Crystal  Symmetry  Case  Method  Anharmonic phonon line width in % of frequency (heat-capacity-weighted average)
SrIn2O4  Imma  at 300 K  ML-r²SCAN  2.39